Surrogate-model predictions

crystal	method	W_sep [J m-2]
Fm-3m Pt(111) on Pm-3m LaZn(110)	ML-estimated r²SCAN+rVV10	4.2
R-3c InF3(01-12) on C2/m Ga2O3(100)	ML-estimated r²SCAN+rVV10	0.61